Machine-learning estimates, not calculations

hexagonal boron nitride, substitutional fluorine on the nitrogen site complexed with the sodium interstitial
functional: ML-estimated HSE06
remark: shallow levels aren't counted
transition level above valence band (+1/-1): 3.63 eV

cassiterite (tin dioxide), substitutional carbon on the oxygen site complexed with substitutional antimony on the tin site
functional: ML-predicted HSE06
remark: shallow levels aren't counted
transition level above valence band (+7/+5): 0.51 eV